Properties predicted by machine learning.

formula	space group	case	functional	remark	result
amorphous La84Mg16 oxide	-	-	ML-r²SCAN with HSE06's shift	a learned potential made the glass; this method failed a lab check	estimated Tauc gap 4.87 eV
ScTiVN3	P3m1	(11-20) surface	an ML model of the study of adsorption in HSE06 (starting from r²SCAN's structures)	-	H adsorption energy (HSE06) -0.72 eV
(0001)-oriented Na3Ta3O6(BO3)2 surface	P-62m	from the bulk band edges	ML-hybrid DFT (HSE06)	-	ionization potential 7.58 eV
(10-2)-oriented La2IrAl surface	P2_1/m	-	ML-DFT (r2SCAN)	-	surface energy 0.86 J/m^2
GaN/a-Nb0.9As0.1O2.5 interface	-	-	ML-r²SCAN with hybrid band edges	a learned potential made the glass; this method failed a lab check	conduction band offset Ec(insulator) − Ec(semiconductor) 0.82 eV
V3Rh/Ga2AsSb(001) stack	-	-	ML-DFT (r2SCAN)	-	γ_int 0.90 J/m^2
Dy2O3	Ia-3	-	ML-DFT (r2SCAN)	-	αV/3 at 300 K 6.4 ppm/K
amorphous Ta–Al–Si–Hf–O–N (19.7 at.% Ta, 5.1 at.% Al, 3.8 at.% Si, 3.2 at.% Hf, 63.5 at.% O and 4.8 at.% N)	-	-	ML-r²SCAN+rVV10	a learned potential made the glass	elastic modulus 103 GPa
Zr9Sc2Zn	R-3m	-	ML-DFT (r2SCAN)	-	enthalpy of formation 0.00 eV per atom
NdGa3	Pnma	-	ML-DFT (r2SCAN)	-	room-temperature resistivity 49 uOhm cm
Cs2KRb4LiCl8	P2/m	-	ML-r²SCAN+rVV10	-	hole effective mass 6.0 m_e
CuW electrode on a-ZrO2	-	-	ML-DFT (r2SCAN)	a learned potential made the glass; this method failed a lab check	EWF 4.02 eV
amorphous Nb–Al–Si–O–N (13.4 at.% Nb, 11.6 at.% Al, 11.2 at.% Si, 44.6 at.% O and 19.1 at.% N)	-	-	ML-r²SCAN+rVV10	a learned potential made the glass	elastic modulus 131 GPa
Y2Pd4Au2Zn	I4/mmm	-	ML-hybrid DFT (HSE06)	-	estimated VBM–CBM gap 0.00 eV
Sr2SiS4	Pnma	-	ML-hybrid DFT (HSE06)	-	estimated VBM–CBM gap 4.20 eV
CoMg4O5	P-1	(113) surface	ML-DFT (r2SCAN)	-	surface energy 1.07 J/m^2